Machine-learning estimates, not calculations

HfO2 in P21/c, -1 state of B atom at an interstitial site, monoclinic
functional: ML-predicted r2SCAN
migration energy: 1.88 eV

4H-SiC, Ru_Si-V_Si pair carrying total charge +4
functional: ML-r2SCAN
rate-limiting migration barrier: 5.08 eV